A fitted model's guesses for materials that may not exist (not simulated directly)

| crystal | space group | functional | remark | result |
|---|---|---|---|---|
| Ge3B22C4 | P1 | ML-r²SCAN | - | estimated bandgap 2.15 eV |
| Ta2PdS5 | C2/m | ML-r²SCAN | - | E_f -1.02 eV per atom |
| Na2Sr2Sb2MoO11 | P-1 | ML-HSE06 | - | estimated bandgap 3.83 eV |
| non-crystalline ZrSiBOx (Zr:Si:B = 42:39:19) | - | ML-r²SCAN+rVV10 | a learned potential made the glass | ΔE_form -3.15 eV per atom |
| Mg3HfCo8 | P3m1 | ML-r²SCAN | - | modulus of elasticity in shear 49 GPa |
| non-crystalline Sb–Te (35 at.% Sb and 65 at.% Te) | - | ML-HSE06 | a learned potential made the glass | estimated Eg excluding tail states 1.16 eV |
| Fe2W3O12 | R-3 | ML-r²SCAN+U+rVV10 | - | hole effective mass mh* 16.3 m_0 |
| interface of LaxBi1−xLuO3 (x = 0.5) with silver antimonate on a (001) K0.5Na0.5TaO3 substrate | - | an ML model of a dielectric-dependent hybrid with spin–orbit coupling | this method failed a lab check | VBO (La0.5Bi0.5LuO3 relative to AgSbO3) 0.51 eV |